A fitted model's guesses for possibly hypothetical materials

ML-r2SCAN+rVV10 with HSE06 band edges predicts that Se on As's site in BeZnSi2As4 (space group Pc) (remark: further charges may be stable) has a (+1/0) CTL above the VBM of 1.50 eV.
ML-DFT-r2SCAN gives K-doped Ni at 550 K a Gibbs free energy of grain boundary segregation of -2.01 eV.
ML-r2SCAN+rVV10 with HSE06 band edges predicts that cubic scandium trialuminide (111) on top of trigonal Ag2BaS2(0001) (remark: this method failed a lab check) has an n-type Schottky barrier height of 0.45 eV.
ML-DFT-r2SCAN predicts that monoclinic Pt3Si(110) has a ΔE_F* (r2SCAN) of -0.55 eV.
ML-r2SCAN+rVV10 with HSE06 band edges predicts that the monolayer germanium selenide/nickel monoaluminide (110) interface (remark: this method failed a lab check) has an n-type Schottky barrier height of 1.04 eV.
ML-r2SCAN+rVV10 with HSE06 band edges gives B1 thorium monoselenide (100) on top of indium monoselenide (0001) (P63/mmc), fit 2 (remark: this method failed a lab check) an n-type Schottky barrier height of 0.21 eV.
ML-r2SCAN with HSE06's shift predicts that amorphous Si–Sb–Te (17 at.% Si, 45 at.% Sb and 38 at.% Te) (remark: a learned potential made the glass; this method failed a lab check) has a predicted Tauc optical gap of 0.51 eV.
ML-DFT-HSE06 gives Sr3BeTe4 (space group P-4m2) a high-frequency dielectric constant ε_∞ of 5.88.